At the ML-DFT-r2SCAN level, ThZrRe2Sn3O11 (P-1) shows an estimated E_gap of 0.98 eV.

According to ML-DFT-r2SCAN, Gd2MgCoNiSn5 (R3m) has an estimated E_gap of 0.00 eV.

At the ML-DFT-r2SCAN level, Sr7Mg6ScSi14B (Cm) shows an estimated E_gap of 0.00 eV.

At the ML-DFT-r2SCAN level, Cu2Ni3Zn4 (P-3m1) shows an estimated E_gap of 0.00 eV.

According to ML-DFT-r2SCAN, Li6Sc3Ta4Ni6B2N9 (P1) has an estimated E_gap of 0.00 eV.

At the ML-optB86b-vdW level, Ac4S3 (R-3m) shows an estimated E_gap of 0.00 eV.

At the ML-DFT-r2SCAN level, TlAc(IO3)4 (C2) shows an estimated E_gap of 3.72 eV.

According to ML-DFT-r2SCAN, La4Pd2Ni5 (P2/m) has an estimated E_gap of 0.00 eV.

At the ML-DFT-PBEsol level, Ti8Si3Mo7C14 (P6_3/mmc) shows an estimated E_gap of 0.00 eV.

According to ML-DFT-r2SCAN, K2Ti2O5 (C2/m) has an estimated E_gap of 3.86 eV.

According to ML-DFT-r2SCAN, InSi4Te5 (C2/m) has an estimated E_gap of 0.00 eV.

At the ML-DFT-r2SCAN level, In16Te7SeS32 (C2/m) shows an estimated E_gap of 1.20 eV.

At the ML-DFT-PBEsol level, CaGe3 (I4/mmm) shows an estimated E_gap of 0.00 eV.

At the ML-DFT-r2SCAN level, Cu8LiGa2 (C2/m) shows an estimated E_gap of 0.00 eV.

At the ML-revTPSS level, La2IrZnC (P4/mmm) shows an estimated E_gap of 0.00 eV.

According to ML-DFT-r2SCAN, Tm5Rh4Ge10 (P4/mbm) (remark: 4f levels left out) has an estimated E_gap of 0.00 eV.